Predictions of a model fitted to DFT for known or invented materials.

Within ML-r²SCAN+rVV10, the 1L-antimonene/Cu (110) interface is found to have a unrelaxed work of separation of 1.31 J/m².

Within ML-r²SCAN+rVV10, the 1L-GaS/Sn (100) interface is found to have a unrelaxed work of separation of 0.30 J/m².

the 1L-α-In2Se3 (tetrahedral In down)/Ti2CCl2 interface was studied in ML-r²SCAN+rVV10, where its unrelaxed work of separation equals 0.22 J/m².

Within ML-r²SCAN+rVV10, the 1L-GaTe/ZrC (100) interface is found to have a unrelaxed work of separation of 0.44 J/m².

the 1L-PtSe2/Ru (10-11) interface was studied in ML-r²SCAN+rVV10, where its unrelaxed work of separation equals 2.15 J/m².

Within ML-r²SCAN+rVV10, the 1L-antimonene/Cu (111) interface is found to have a unrelaxed work of separation of 1.23 J/m².

Within ML-r²SCAN+rVV10, the 1L-PtSe2/Ni (100) interface is found to have a unrelaxed work of separation of 1.83 J/m².

Within ML-r²SCAN+rVV10, the 1L-WSSe (Se side down)/Cu (111) interface is found to have a unrelaxed work of separation of 0.73 J/m².

Within ML-r²SCAN+rVV10, the 1L-InSe/NiSi2 (110) interface is found to have a unrelaxed work of separation of 0.33 J/m².

monolayer BiOBr on PtTe2 was studied in ML-r²SCAN+rVV10, where its unrelaxed work of separation equals 0.22 J/m².

the 1L-ZrS3/Cd (0001) interface was studied in ML-r²SCAN+rVV10, where its unrelaxed work of separation equals 0.46 J/m².

the 1L-ZrNCl/NiSi2 (110) interface was studied in ML-r²SCAN+rVV10, where its unrelaxed work of separation equals 0.28 J/m².

monolayer HfSe2 on VN(100) was studied in ML-r²SCAN+rVV10, where its unrelaxed work of separation equals 0.64 J/m².

Within ML-r²SCAN+rVV10, the 1L-BiOI/Pd (111) interface is found to have a unrelaxed work of separation of 0.88 J/m².

Within ML-r²SCAN+rVV10, the 1L-WSSe (S side down)/NiTe2 interface is found to have a unrelaxed work of separation of 0.29 J/m².

Within ML-r²SCAN+rVV10, monolayer SnS on In(001) is found to have a unrelaxed work of separation of 0.47 J/m².

the 1L-α-In2Se3 (octahedral In down)/Td-MoTe2 interface was studied in ML-r²SCAN+rVV10, where its unrelaxed work of separation equals 0.27 J/m².

the 1L-MoSSe (S side down)/AuAl2 (111) interface was studied in ML-r²SCAN+rVV10, where its unrelaxed work of separation equals 0.76 J/m².

Within ML-r²SCAN+rVV10, the 1L-Sb2Te3/Td-MoTe2 interface is found to have a unrelaxed work of separation of 0.27 J/m².

the 1L-WSSe (S side down)/CoSi2 (111) interface was studied in ML-r²SCAN+rVV10, where its unrelaxed work of separation equals 0.38 J/m².

the 1L-α-In2Se3 (tetrahedral In down)/1T-TaS2 interface was studied in ML-r²SCAN+rVV10, where its unrelaxed work of separation equals 0.25 J/m².

Within ML-r²SCAN+rVV10, monolayer BiOCl on CoSi2(110) is found to have a unrelaxed work of separation of 0.27 J/m².

Within ML-r²SCAN+rVV10, monolayer SnS2 on MoSi2(110) is found to have a unrelaxed work of separation of 2.64 J/m².

Within ML-r²SCAN+rVV10, the 1L-HfSe2/Pt3Sn (111) interface is found to have a unrelaxed work of separation of 0.82 J/m².

Within ML-r²SCAN+rVV10, monolayer TiS3 on PtTe is found to have a unrelaxed work of separation of 0.34 J/m².

Within ML-r²SCAN+rVV10, the 1L-α-In2Se3 (tetrahedral In down)/TaN (110) interface is found to have a unrelaxed work of separation of 4.72 J/m².

the 1L-ZrS2/Ir (110) interface was studied in ML-r²SCAN+rVV10, where its unrelaxed work of separation equals 2.36 J/m².

the 1L-WSe2/PtTe interface was studied in ML-r²SCAN+rVV10, where its unrelaxed work of separation equals 0.33 J/m².

the 1L-MoS2/Tl (10-10) interface was studied in ML-r²SCAN+rVV10, where its unrelaxed work of separation equals 0.45 J/m².

Within ML-r²SCAN+rVV10, the 1L-SnSe/PdBi2 interface is found to have a unrelaxed work of separation of 0.46 J/m².

the 1L-GaSe/Nb (110) interface was studied in ML-r²SCAN+rVV10, where its unrelaxed work of separation equals 3.68 J/m².

Within ML-r²SCAN+rVV10, monolayer MoSSe (S side down) on NbS2 is found to have a unrelaxed work of separation of 0.34 J/m².